Estimates, from a fitted model

# ML-estimated Debye temperature θ_D [K]; ML-estimated melting point [K]
YF2 386 1478
Ti10Al6Mo3N7 642 2190
Cd0.01Mg0.99S 539 2095
Eu0.99La0.01Ag0.97Sb2 198 1176
Nb20.4Ru5.7Ge3.1Sn0.8 393 2141
Ba0.42Ni4Sb8.37Sn3.63 264 1047
La2CoBi 168 1303
TeP 195 704